ML estimates

ML-DFT-r2SCAN run on LaGa₂Ge (lanthanum gallium germanide) in P4/mmm, No. 123 finished: reflectivity for light of wavelength 633 nm = 72.6 %
ML-DFT-r2SCAN run on CaAg4Sb2 in R-3m finished: reflectivity for light of wavelength 633 nm = 52.7 %